Predictions of a model fitted to DFT for possibly hypothetical materials (not simulated directly):

monoclinic Cu4H8Cl2GeO2 in C2/c, no. 15 was studied in ML-r2SCAN+rVV10 and r2SCAN, where its αh equals 5.4.

Within ML-r2SCAN+rVV10 and r2SCAN, rhombohedral NaTbSe2 in R-3m, no. 166 is found to have an αh of 2.03.

Within ML-DFT-r2SCAN, rhombohedral HoTlGa6O12 in R3, no. 146 is found to have an αh of 6.1.

Within ML-DFT-r2SCAN, monoclinic C8H4N2O2 in P2_1/c, no. 14 is found to have an αh of 3.01.

trigonal AgRuF6 in P-31c, no. 163 was studied in ML-DFT-r2SCAN, where its αh equals 4.9.

Within ML-DFT-r2SCAN, orthorhombic Tb6Mg2SiSO12 in P2_12_12_1, no. 19 is found to have an αh of 6.8.

Within ML-DFT-r2SCAN, Na4CaSi2Se6 in C2 is found to have an αh of 3.7.

monoclinic BaSF in C2/m, no. 12 was studied in ML-DFT-r2SCAN, where its αh equals 7.1.

Within ML-DFT-r2SCAN, rhombohedral Ca4SnGe3B8O24 in R-3, no. 148 is found to have an αh of 9.8.

LiZnSb in F-43m was studied in ML-DFT-r2SCAN, where its αh equals 0.295.

SrBi2SnO6 in R3 was studied in ML-DFT-r2SCAN, where its αh equals 6.4.

Within ML-r2SCAN+rVV10 and r2SCAN, monoclinic silver(I) metaphosphate in C2/m, no. 12 is found to have an αh of 6.8.

trigonal Ra5Nb4O15 in P-31c, no. 163 was studied in ML-DFT-r2SCAN, where its αh equals 6.9.

rhombohedral NaTbTe2 in R-3m, no. 166 was studied in ML-r2SCAN+rVV10 and r2SCAN, where its αh equals 1.45.

HfF4 in C2/m was studied in ML-DFT-r2SCAN, where its αh equals 10.5.

Within ML-DFT-r2SCAN, orthorhombic hafnium germanate in Cmmm, no. 65 is found to have an αh of 3.18.

cubic Li6Mg7HfP8 in F-43m, no. 216 was studied in ML-DFT-r2SCAN, where its αh equals 1.28.

Within ML-DFT-r2SCAN, orthorhombic Ca6Eu3Al3Si2O11 in Cmce, no. 64 is found to have an αh of 5.3.

Within ML-r2SCAN+rVV10 and r2SCAN, orthorhombic ScON in Pmmn, no. 59 is found to have an αh of 1.63.

Within ML-DFT-r2SCAN, Ag3TaTe2S2 in Cmm2 is found to have an αh of 0.250.

rhombohedral NiBi2PtO6 in R3, no. 146 was studied in ML-DFT-r2SCAN, where its αh equals 2.69.

monoclinic Na5Y4Si4O16F in P2_1/c, no. 14 was studied in ML-DFT-r2SCAN, where its αh equals 10.4.

orthorhombic KNaBe2N2 in Ibam, no. 72 was studied in ML-DFT-r2SCAN, where its αh equals 4.1.

tetragonal Ba2Ag2ZrS5 in P4_2/mmc, no. 131 was studied in ML-DFT-r2SCAN, where its αh equals 1.79.

orthorhombic C2H8B2Cl6NaNO in Cmcm, no. 63 was studied in ML-r2SCAN+rVV10 and r2SCAN, where its αh equals 7.6.

monoclinic UAl2O6 in C2/c, no. 15 was studied in ML-r2SCAN+rVV10 and r2SCAN, where its αh equals 4.2.

Within ML-DFT-r2SCAN, Al2AsP in P-4m2 is found to have an αh of 0.32.

Within ML-DFT-r2SCAN, tetragonal Cs4UO2(PO4)2 in P4_2/nmc, no. 137 is found to have an αh of 14.6.

monoclinic BaSnV2O8 in C2/m, no. 12 was studied in ML-DFT-r2SCAN, where its αh equals 6.6.

Cs2PtSb in Cmcm was studied in ML-r2SCAN+rVV10 and r2SCAN, where its αh equals 2.85.

orthorhombic Rb2LiVS4 in Fddd, no. 70 was studied in ML-DFT-r2SCAN, where its αh equals 4.7.

tetragonal Ta2Co2MnSb in I-42d, no. 122 was studied in ML-DFT-r2SCAN, where its αh equals 0.41.